Surrogate-model predictions for materials that may not exist (not calculations):

MgCl2(0001) [P-3m1]/MgSe2(100) [Pa-3] interface by ML-r²SCAN+rVV10 (remark: this method failed a lab check) => W_sep 0.19 J m-2